Estimates for ideal, clean interfaces

formula  method  remark  work of separation [J/m²]
AgMg(110) on Y2Si2O7(111) (thortveitite structure)  ML-r2SCAN+rVV10  this method failed a lab check: a work of adhesion's change between two substrates  1.02